1. CoSbSe3 (Pnma, #62), calculated at 300 K: ML-r2SCAN ω at 90% κph accumulation 136 cm^-1
2. RhNi2Ca3F18 (P312, #149), calculated at 300 K: ML-r2SCAN ω at 90% κph accumulation 204 cm^-1
3. Mg4Sb2S (I-42d), at 300 K: ML-r²SCAN+rVV10 ω at 90% κph accumulation 105 cm^-1
4. CaSbAgTe2Se (P321, #150), calculated at 300 K: ML-r²SCAN+rVV10 ω at 90% κph accumulation 97 cm^-1
5. CrNi2CuO6 (I4_1/amd, #141), calculated at 300 K: ML-r²SCAN+U ω at 90% κph accumulation 192 cm^-1
6. NbMgLaBaO6 (F-43m, #216), calculated at 300 K: ML-r2SCAN ω at 90% κph accumulation 413 cm^-1
7. Zn2(VO4)(OH) (P-1), at 300 K: ML-r2SCAN ω at 90% κph accumulation 157 cm^-1
8. TaBiO4 (P2_1/c, #14), calculated at 300 K: ML-r2SCAN ω at 90% κph accumulation 326 cm^-1
9. TiGeC6N6 (Fm-3m, #225), calculated at 300 K: ML-r2SCAN ω at 90% κph accumulation 199 cm^-1
10. Be2PaLu4Rb3O12 (Cmm2, #35), calculated at 300 K: ML-r2SCAN ω at 90% κph accumulation 164 cm^-1
11. Ni4MgO8 (R-3m, #166), calculated at 300 K: ML-r²SCAN+U ω at 90% κph accumulation 264 cm^-1
12. Sc2AlN3 (Cmc21), at 300 K: ML-r2SCAN ω at 90% κph accumulation 280 cm^-1
13. ZnBaTe2S7 (Ama2, #40), calculated at 300 K: ML-r2SCAN ω at 90% κph accumulation 89 cm^-1
14. Ti2HfN4 (C2/m, #12), calculated at 300 K: ML-r2SCAN ω at 90% κph accumulation 283 cm^-1
15. Y8W3Se3O8 (Cc), at 300 K: ML-r2SCAN ω at 90% κph accumulation 159 cm^-1
16. Mn4Ba3Si3O12Se (P-43n, #218), calculated at 300 K: ML-r²SCAN+U ω at 90% κph accumulation 109 cm^-1
17. InAl4Sb5 (R3m), at 300 K: ML-r²SCAN+rVV10 ω at 90% κph accumulation 92 cm^-1
18. PbMn2S4 (P1, #1), calculated at 300 K: ML-r2SCAN ω at 90% κph accumulation 133 cm^-1
19. CuBaTe2O7 (Ama2, #40), calculated at 300 K: ML-r2SCAN ω at 90% κph accumulation 198 cm^-1
20. K2BiMoO8P (Ibca, #73), calculated at 300 K: ML-r2SCAN ω at 90% κph accumulation 430 cm^-1
21. NaYP2O7 (P21), at 300 K: ML-r2SCAN ω at 90% κph accumulation 347 cm^-1
22. AlNaRb2F6 (R-3m, #166), calculated at 300 K: ML-r2SCAN ω at 90% κph accumulation 154 cm^-1
23. MnPb2O6 (C2/c, #15), calculated at 300 K: ML-r²SCAN+U ω at 90% κph accumulation 267 cm^-1
24. PbSi3C4 (P-43m), at 300 K: ML-r2SCAN ω at 90% κph accumulation 325 cm^-1